Properties predicted by machine learning for materials that may not exist

Calculations on the La0.5Y0.5Sc0.75Lu0.25O3–Sr0.5Ba0.5GeO3 heterointerface, strained to NdScO3 (001) with an ML model of a dielectric-dependent hybrid + SOC (remark: this method failed a lab check) yield a VBO (La0.5Y0.5Sc0.75Lu0.25O3 relative to Ba0.5Sr0.5GeO3) of 0.01 eV.
With ML-r²SCAN+rVV10, we obtain for amorphous Ge48As9Se36Sn7 (remark: a learned potential made the glass) an E-modulus of 38.6 GPa.
Calculations on ZrRuRhAl [F-43m, no. 216] with ML-r2SCAN meta-GGA yield a ρ(300 K) of 14.3 μΩ cm.
With ML-r2SCAN meta-GGA, we obtain for CaFe2O4-type BaGd2O4 a mean linear CTE at 300 K of 10.3 ppm/K.
Calculations on the TiS2–1L ZrSe3 interface with ML-r²SCAN+rVV10 yield an unrelaxed work of separation W_sep of 0.30 J/m^2.
Calculations on the Al(111)–1L SnSe2 interface with ML-r²SCAN+rVV10 with HSE06 band edges (remark: this method failed a lab check) yield a ΦBn of 0.43 eV.
With ML-r²SCAN+rVV10, we obtain for K(110) on LiYF4(112) (scheelite structure) (remark: this method failed a lab check) an interfacial cleavage energy of 0.25 J/m^2.
With ML-r²SCAN+U, we obtain for Bi2IrO6 [P312] a heat of formation of -1.06 eV atom⁻¹.
With ML-r²SCAN+rVV10, we obtain for P2Te2Po9 [Cc] a hole effective mass mp* of 0.305 m_0.
With ML-HSE06 hybrid DFT, we obtain for substitutional silicon on the boron site in ordered CuBSe0.5S1.5 [P23, no. 195] (remark: further charges may be stable) a (+1/0) defect level above the top of the valence band of 1.93 eV.
With ML-r²SCAN+rVV10 with HSE06 band edges, we obtain for Bi(0001) on ZrO2(100) (polar orthorhombic hafnia structure) a ΦBn of 1.59 eV.
With ML-r2SCAN meta-GGA, we obtain for K2Rb2CaU3O12 [Amm2, no. 38] an electron band mass of 25.0 m_0.
With ML-r2SCAN meta-GGA, we obtain for CaAl4As6Pd8Pt4 [C2/m, no. 12] a shear modulus of elasticity of 41.1 GPa.
With ML-HSE06 hybrid DFT, we obtain for a phosphorus-on-sulfur antisite defect in Cu3PSe2S2 [C2, no. 5] (remark: further charges may be stable) a (0/-1) defect level above the top of the valence band of 0.34 eV.
With ML-r²SCAN+rVV10, we obtain for ZnGaSe2 [Pmn21] (temperature: 300) a direction-averaged phonon thermal conductivity of the isotopically pure crystal at 300 K from the Boltzmann transport equation with r2SCAN of 9.6 W/m-K.
With ML-r2SCAN meta-GGA, we obtain for crystalline Ti3HfC4/HfSiO4 (remark: a learned potential made the glass) an unrelaxed work of separation of 1.15 J/m^2.